These calculated values have been blurred a little, so none is exact

| Compound | Space group | System | Method | Remark | Result |
|---|---|---|---|---|---|
| rutile SnO2 | - | nitrogen at an oxygen site beside aluminum in place of one tin atom | approximate HSE06 | N_O(+5) can rearrange into a lower defect; N_O(+5) may not be converged; the host may rearrange around N_O(+5) | binding energy with the Fermi level at the valence band's top 4.11 eV |
| 4H-SiC | P63mc | Mg-on-Si substitution and the V_C defect side by side | approximate HSE06 | - | thermodynamic -1/-2 level above the valence band 2.12 eV |
| alpha-SnO | P4/nmm | N on O's site next to Na on Sn's site | approximate HSE06 | - | binding energy at E_F = the valence band's top -1.15 eV |
| beta-Ga2O3 | C2/m | Zr atom occupying a Ga site beside a Hf_Ga substitution | approximate HSE06 | - | E_B (neutral) -0.65 eV |
| ZnTe | F-43m | Co on interstitial sites carrying total charge +1, zinc-blende, unpaired electrons: 2 | approximate r2SCAN | The search reached its limit of time before it had tried every likely hop, so a lower path is likelier than usual | energy barrier for diffusion (excluding formation) (in all three dimensions) 0.63 eV |
| α-quartz SiO2 | - | vacant O site next to a V_O vacancy | approximate HSE06 | - | fixed-charge binding energy (q = 0) -0.33 eV |
| bixbyite Y2O3 | - | nearest-neighbor pair of Hf on the Y site and a Ge atom occupying an Y site | approximate HSE06 | some electrons of Ge_Y(-2) may be the host's own | complex binding energy for total charge -1 0.79 eV |
| NiSi | Pnma | Cu migration by the vacancy mechanism, orthorhombic, on Ni's site, paired with a vacancy of Ni | approximate r2SCAN | - | migration enthalpy (along [0 1 0]) 2.55 eV |
| CdTe | F-43m | interstitial Si atoms, q = +2, zinc-blende | approximate r2SCAN | - | hopping barrier for long-range diffusion (in all three dimensions) 0.14 eV |
| cubic BN | - | Be_B-Mg_B complex | approximate HSE06 | - | energy gain upon Be_B(-1) + Mg_B(+1) → Be_B–Mg_B(0) 0.52 eV |
| hexagonal La2O3 | P-3m1 | F on O's site next to Hf on La's site | approximate HSE06 | - | +1/-1 level relative to the VBM 4.94 eV |
| bixbyite Sc2O3 | - | F_int(-1) | approximate r2SCAN | - | migration barrier (in all three dimensions) 2.18 eV |
| ZrO2 | P21/c | Ti on interstitial sites carrying total charge +2, monoclinic | approximate HSE06 | If the spin changes on the way, to 2 unpaired electrons, the barrier in HSE06 could be as low as 2.35 eV | diffusion barrier (along [1 0 1]) 2.95 eV |
| AlAs | F-43m | B migration by the vacancy mechanism, zinc-blende, on Al's site, paired with a vacancy of Al, charge -3 | approximate r2SCAN | The lowest form's or the saddle's largest moves, in the smaller cell and then in HSE06, add up to over 0.8 Å, so HSE06's value is less sure | migration barrier (in all three dimensions) 2.17 eV |
| Hf0.5Zr0.5O2 in hafnia's polar orthorhombic form, with Hf and Zr in alternate (001) planes | - | nearest-neighbour pair of one F atom in place of a host O atom and W occupying one Hf site | approximate HSE06 | some electrons of F_O–W_Hf(-2) may be the host's own; some electrons of F_O–W_Hf(-5) may be the host's own; F_O–W_Hf(-5) may not be converged | thermodynamic charge transition level (-2/-5) from the valence band 5.31 eV |
| MoS2 | - | mobile interstitial Au with charge +1, bulk 2H | approximate r2SCAN | r2SCAN's barrier changed by -0.11 eV from the smaller supercell to the larger, so it may not be converged in the cell's size | migration enthalpy (within the (0 0 1) plane) 0.41 eV |
| monoclinic HfO2 | P21/c | complex of interstitial hydrogen and a nitrogen interstitial | approximate HSE06 | H_i–N_i can rearrange into a lower defect | ε(+2/0) − E_V 2.09 eV |
| wurtzite AlN | - | N monovacancy adjacent to Sc occupying one Al site | approximate HSE06 | - | association energy for Sc_Al(0) + v_N(-2) → Sc_Al–v_N(-2) 1.97 eV |
| TiO2 | I41/amd | interstitially diffusing P [+5], anatase | approximate HSE06 | - | migration energy (in all three dimensions) 2.66 eV |
| c-In2O3 | - | complex of Mg on the In site and the O vacancy | approximate HSE06 | - | ε(+2/+1) − E_V 0.36 eV |
| silicon | - | substitutional B on the Si site directly beside Fe at an interstitial site | approximate HSE06 | - | binding energy of the neutral pair 1.37 eV |
| InGaAs2 | P-4m2 | copper migration by the interstitial mechanism, ordered zinc-blende, charge +1 | approximate r2SCAN | The lowest form's or the saddle's largest moves, in the smaller cell and then in HSE06, add up to over 0.8 Å, so HSE06's value is less sure | diffusion barrier (within the (0 0 1) plane) 0.18 eV |
| InGaZnO4 | P2/m | W on In's site next to a vacancy of Zn, an ordered alloy | approximate HSE06 | - | +2/+1 ionization level above the VBM 0.38 eV |
| NiSi2 | Fm-3m | manganese hopping via vacancies, fluorite-type, on Ni's site, paired with a vacancy of Ni | approximate r2SCAN | The final single points moved r2SCAN's barrier by +0.35 eV, so it depends on the k-points, or on which electronic state a run finds; In r2SCAN the search met a form with two or more host atoms on other elements' sites, 1.5 eV under the path's top; The r2SCAN search in 96 sites also met a path whose top is at only about 3.0 eV | migration barrier (in all three dimensions) 3.69 eV |